Estimates for ideal, clean interfaces

{"compound": "R-3m PdCoO2(0001) on P2/c ScTaO4(110)", "method": "ML-predicted r2SCAN+rVV10", "remark": "this method failed a lab check: work of separation", "work of separation (WoS) [J/m²]": 1.8}
{"compound": "WTe2(001)/NbGa3(101) junction", "method": "ML-predicted r2SCAN+rVV10", "work of separation (WoS) [J/m²]": 0.8}
{"compound": "NiAl(110)/LiI(100) junction", "method": "ML-predicted r2SCAN+rVV10", "remark": "this method failed a lab check: work of separation", "work of separation (WoS) [J/m²]": 0.3}
{"compound": "Pt(100)/TiAl3(101) junction", "method": "ML-predicted r2SCAN+rVV10", "work of separation (WoS) [J/m²]": 5.3}
{"compound": "Ibam V6Si5(011) on Cmcm TaB(010)", "method": "ML-predicted r2SCAN+rVV10", "work of separation (WoS) [J/m²]": 4.8}
{"compound": "Fm-3m ScSe(100) on I4/mmm Ba2SnO4(001)", "method": "ML-predicted r2SCAN+rVV10", "remark": "this method failed a lab check: work of separation", "work of separation (WoS) [J/m²]": 0.7}
{"compound": "AlInAs2(100) [zincblende (110)]/Si2CN4(100) junction", "method": "ML-predicted r2SCAN+rVV10", "work of separation (WoS) [J/m²]": 1.2}
{"compound": "RuAl(110) deposited on CaO(001) (rock salt type)", "method": "ML-predicted r2SCAN+rVV10", "remark": "this method failed a lab check: a work of adhesion's change between two substrates", "interfacial cleavage energy [J/m²]": 1.1}
{"compound": "Fm-3m PbTe(110) on I-42m Cu2CdSnTe4(101)", "method": "ML-predicted r2SCAN+rVV10", "work of separation (WoS) [J/m²]": 0.6}
{"compound": "ErMg(110)/NdS2(100) junction", "method": "ML-predicted r2SCAN+rVV10", "remark": "this method failed a lab check: work of separation", "work of separation (WoS) [J/m²]": 1.8}
{"compound": "TmTl(110)/Ru2Si(100) junction", "method": "ML-predicted r2SCAN+rVV10", "work of separation (WoS) [J/m²]": 3.6}
{"compound": "InOF(101)/SrBi2O4(100) junction", "method": "ML-predicted r2SCAN+rVV10", "work of separation (WoS) [J/m²]": 0.5}
{"compound": "hexagonal La(0001)/K(110) junction", "method": "ML-predicted r2SCAN+rVV10", "work of separation (WoS) [J/m²]": 0.6}
{"compound": "Mo5Si3(110)/SiO2(001) (P4_12_12) junction", "method": "ML-predicted r2SCAN+rVV10", "remark": "this method failed a lab check: work of separation", "work of separation (WoS) [J/m²]": 2.2}
{"compound": "I-4 Zr3Te(110) on P4/nmm ThOS(001)", "method": "ML-predicted r2SCAN+rVV10", "remark": "this method failed a lab check: work of separation", "work of separation (WoS) [J/m²]": 2.3}
{"compound": "HfMo2(100)/Mg(0001) junction", "method": "ML-predicted r2SCAN+rVV10", "work of separation (WoS) [J/m²]": 2.7}
{"compound": "FeB(110)/Mg(10-10) junction", "method": "ML-predicted r2SCAN+rVV10", "work of separation (WoS) [J/m²]": 1.7}
{"compound": "P63mc PbI2(0001) [4H polytype] on Cmc21 Rb2Se3(110)", "method": "ML-predicted r2SCAN+rVV10", "work of separation (WoS) [J/m²]": 0.2}
{"compound": "Pt3Sn(111) deposited on Ga2O3(010) (β-gallia structure)", "method": "ML-predicted r2SCAN+rVV10", "remark": "this method failed a lab check: a work of adhesion's change between two substrates", "interfacial cleavage energy [J/m²]": 1.7}
{"compound": "NbTe4(110)/Ta3S2(010) junction", "method": "ML-predicted r2SCAN+rVV10", "work of separation (WoS) [J/m²]": 0.3}
{"compound": "Pt(001) deposited on Ti-terminated CaTiO3(010) (orthorhombic perovskite type)", "method": "ML-predicted r2SCAN+rVV10", "remark": "this method failed a lab check: a work of adhesion's change between two substrates", "interfacial cleavage energy [J/m²]": 1.4}
{"compound": "Nb6C5(021)/rhombohedral MoS2(0001) junction", "method": "ML-predicted r2SCAN+rVV10", "remark": "this method failed a lab check: work of separation", "work of separation (WoS) [J/m²]": 1.1}
{"compound": "P63/mmc Zr2N2S(0001) on P-6m2 InSe(0001)", "method": "ML-predicted r2SCAN+rVV10", "work of separation (WoS) [J/m²]": 0.3}
{"compound": "V(100)/FeF2(001) junction", "method": "ML-predicted r2SCAN+rVV10", "remark": "this method failed a lab check: work of separation", "work of separation (WoS) [J/m²]": 2.5}